Estimates from a network trained on simulations (not first-principles results)

At the ML model of the study of a defect (r2SCAN+rVV10, against HSE06's band edges, with one trapped carrier's self-interaction removed) level, a missing Zn atom in Ni2ZnO3 in C2/m (remark: further charges may be stable) shows a defect formation energy at mid-gap under the most favorable growth conditions of 0.60 eV. According to ML-r2SCAN with hybrid band edges, Mg0.6Hf0.4O1.4/Si (remark: a learned potential made the glass; this method failed a lab check) has a conduction band offset (CBO, barrier for electrons) of 1.61 eV. According to ML-HSE, C10H8MnO6 in C2/c has an estimated Eg of 3.48 eV. According to ML-r²SCAN, Rb4Ir4Pt4Ge3SiAs4 in P4mm has a ΔHf of -0.53 eV atom⁻¹. At the ML-r²SCAN level, Hf3MnC4 in P-43m shows a B0 of 220 GPa. At the ML-r²SCAN level, the (001) surface of BaCoP2O7 in P-1 shows a valence band maximum below the vacuum level of 5.24 eV. According to ML-r2SCAN+rVV10, CaZnF4(001) on top of TiO2(100) [P4_2/mnm] (remark: this method failed a lab check) has a work of separation per unit area of 1.27 J/m2. At the ML-r²SCAN level, crystalline AgCu on amorphous HfO2 with 4.5 O/nm² between them (remark: a learned potential made the glass; this method failed a lab check) shows an effective workfunction Φ_eff of 5.84 eV. According to ML-r²SCAN, Zr2CuAuGa2 in R3m has a shear modulus of 68 GPa. At the ML-r²SCAN level, YMg4Cu in Pmma shows a plasma frequency ωp of 3.84 eV. According to ML-r2SCAN+rVV10, a-Sn0.65In0.28W0.07O1.93 (remark: a learned potential made the glass) has a mass density (ρ) of 6.71 g cm⁻³. According to ML-r2SCAN with HSE06 band edges, a Sc-on-Ti substitution in PZT 80/20 in Cm (at the chemical potential limit most favorable to the defect) (remark: further charges may be stable) has a defect formation energy at mid-gap of -0.36 eV. According to ML-r²SCAN, KNa3PbS4 (120) in P-1 has a specific surface energy of 0.27 J/m2. At the ML-r²SCAN level, NaCl in Pmmn shows a ΔHf of -2.06 eV atom⁻¹. According to ML-r²SCAN, Y8Hf4Mg3MnS24 in Cc has an estimated Eg of 1.52 eV. According to ML-r2SCAN with hybrid band edges, amorphous Tl0.6Y0.4O1.5 on monolayer WSe2 (remark: a learned potential made the glass; this method failed a lab check) has a conduction band offset (CBO, barrier for electrons) of 0.78 eV. According to ML-r2SCAN+U, La12Mo11O36 in F-43m has a shear modulus of 64 GPa. At the ML-r2SCAN+rVV10 level, Ba2MgSi7 in P-4m2 shows a B0 of 65 GPa. At the ML-r2SCAN+rVV10 with HSE06 band edges level, single-layer BiOBr on a Tl(10-10) electrode (remark: this method failed a lab check) shows an electron barrier height of -0.48 eV. According to ML-r2SCAN with hybrid band edges, Pr0.8Ti0.2O1.6/single-layer MoTe2 (remark: a learned potential made the glass; this method failed a lab check; 4f levels left out) has a conduction band offset (CBO, barrier for electrons) of 2.94 eV. At the ML-r²SCAN level, Hg3WO6 in Pnnm (300 K) shows a lattice thermal conductivity without isotope scattering of 1.68 W/m-K. According to ML-r²SCAN, YHfZr2N4 in R3m has a shear modulus of 158 GPa. At the ML-r2SCAN+rVV10 level, single-layer MoSSe (S side down) on a VTe2 electrode shows a rigid work of separation of 0.30 J/m2. According to ML-r2SCAN with HSE06 band edges, PdPb2 on an AlGaN2(10-10) substrate (remark: this method failed a lab check) has an electron barrier height of 2.13 eV. At the ML-r2SCAN+rVV10 level, a Pd(001) coating on B-terminated rhenium diboride-structured ReB2(0001) (remark: this method failed a lab check) shows an interface separation energy of 3.51 J/m2. According to ML-r²SCAN, Zr16MnNi3Te32 in P3m1 has a B0 of 30.3 GPa. According to ML-r2SCANh, Na2CdGeO4 in Pmn21 has a static dielectric constant ε0 of 6.07. At the ML-r2SCAN+rVV10 level, a-La0.94Ga0.06O1.5 (remark: a learned potential made the glass) shows an energy of formation of -3.58 eV atom⁻¹. According to ML-r2SCAN+rVV10, Y4CoTe2Se in P2/m has a B0 of 64 GPa. At the ML-r²SCAN level, Cr3Ta on top of HfO2 (remark: a learned potential made the glass; this method failed a lab check) shows an effective workfunction Φ_eff of 3.86 eV. At the ML-r2SCANh level, Li6Y4As5H35N10 in C222_1 shows an electronic contribution to the dielectric constant of 3.55. According to ML-HSE06 + spin-orbit coupling, the In0.625Al0.375As0.875P0.125/Ge interface on a (001) InP substrate (remark: this method failed a lab check) has a conduction band offset Ec(Ge) − Ec(In0.625Al0.375As0.875P0.125) of -0.25 eV.